Surrogate-model predictions

formula & method & work of separation [J/m²] \\
\hline
GaO$_{2}$H(100) on MgSb$_{2}$O$_{6}$(001) & ML-r²SCAN+rVV10 & 0.97 \\